Surrogate-model predictions

HfTe5(010) (Cmcm) on top of ScGe2(010) (Cmcm)
functional: ML-estimated r2SCAN+rVV10
work of separation W_sep: 1.1 J m⁻²

ScS(100) (Fm-3m) on top of Pb(111) (Fm-3m)
functional: ML-estimated r2SCAN+rVV10
work of separation W_sep: 0.6 J m⁻²

LiAlSi(110) (F-43m) on top of ZnSe(100) (F-43m)
functional: ML-estimated r2SCAN+rVV10
work of separation W_sep: 0.9 J m⁻²

Pmmn Cu3Sn(100) on P42/mnm TiO2(110)
functional: ML-estimated r2SCAN+rVV10
remark: this method failed a lab check: work of separation
work of separation W_sep: 0.6 J m⁻²

Li(110) (Im-3m) on top of HfMo2(111) (Fd-3m)
functional: ML-estimated r2SCAN+rVV10
work of separation W_sep: 2.4 J m⁻²

Ag(001) on a TiAl-terminated antiperovskite-type Ti3AlC(111) substrate
functional: ML-estimated r2SCAN+rVV10
remark: this method has passed no lab check, and failed one on pairs that react
work of separation W_sep: 2.8 J m⁻²

P213 CoSi(100) on P42/mnm MoO2(001)
functional: ML-estimated r2SCAN+rVV10
work of separation W_sep: 1.9 J m⁻²

SrCuAs(0001) (P6_3/mmc) on top of DyCl3(001) (Cmcm)
functional: ML-estimated r2SCAN+rVV10
work of separation W_sep: 0.7 J m⁻²

Fm-3m CoSi2(111) on Pm-3m NbRh3(100)
functional: ML-estimated r2SCAN+rVV10
work of separation W_sep: 4.4 J m⁻²

P63/mmc MnSb(10-10) on Im-3m Na(111)
functional: ML-estimated r2SCAN+rVV10
work of separation W_sep: 1.2 J m⁻²

Co2Si(101) (Pnma) on top of Ga2O3(100) (C2/m)
functional: ML-estimated r2SCAN+rVV10
remark: this method failed a lab check: work of separation
work of separation W_sep: 1.3 J m⁻²

LaBi(100) (Fm-3m) on top of NdTe(100) (Fm-3m)
functional: ML-estimated r2SCAN+rVV10
work of separation W_sep: 1.3 J m⁻²

BaF2(110) (Fm-3m) on top of ScNiSb(110) (F-43m)
functional: ML-estimated r2SCAN+rVV10
work of separation W_sep: 1 J m⁻²

NbIr(110) (P4/mmm) on top of Ag2ZnSiS4(010) (Pc)
functional: ML-estimated r2SCAN+rVV10
remark: this method failed a lab check: work of separation
work of separation W_sep: 1.9 J m⁻²

Zr(0001) on ZrSi(111) (FeB structure)
functional: ML-estimated r2SCAN+rVV10
remark: this method has passed no lab check, and failed one on pairs that react
work of separation W_sep: 3.4 J m⁻²

Fm-3m Co2MnSn(100) on P-6m2 WN(0001)
functional: ML-estimated r2SCAN+rVV10
work of separation W_sep: 5.7 J m⁻²

Ta2AlC(0001) (P6_3/mmc) on top of HoRh(110) (Pm-3m)
functional: ML-estimated r2SCAN+rVV10
work of separation W_sep: 4 J m⁻²

CaF2(110) (Fm-3m) on top of BaSnO3(100) (Pm-3m)
functional: ML-estimated r2SCAN+rVV10
work of separation W_sep: 0.9 J m⁻²

TaGe2(0001) (P6_222) on top of WS2(0001) (P6_3/mmc)
functional: ML-estimated r2SCAN+rVV10
remark: this method failed a lab check: work of separation
work of separation W_sep: 0.6 J m⁻²

NbSb2(001) (C2/m) on top of RbCaF3(110) (Pm-3m)
functional: ML-estimated r2SCAN+rVV10
remark: this method failed a lab check: work of separation
work of separation W_sep: 1 J m⁻²

TaRu(110) (P4/mmm) on top of Li2Te(110) (Fm-3m)
functional: ML-estimated r2SCAN+rVV10
remark: this method failed a lab check: work of separation
work of separation W_sep: 1.4 J m⁻²

PrH2(110) (Fm-3m) on top of Ti3AlN(110) (Pm-3m)
functional: ML-estimated r2SCAN+rVV10
work of separation W_sep: 2.6 J m⁻²

Pt(100) (Fm-3m) on top of RbN3(001) (I4/mcm)
functional: ML-estimated r2SCAN+rVV10
remark: this method failed a lab check: work of separation
work of separation W_sep: 1.1 J m⁻²

Zr(0001) on LaScO3(100) (orthorhombic perovskite structure)
functional: ML-estimated r2SCAN+rVV10
remark: this method failed a lab check: a work of adhesion's change between two substrates
work of separation W_sep: 2.2 J m⁻²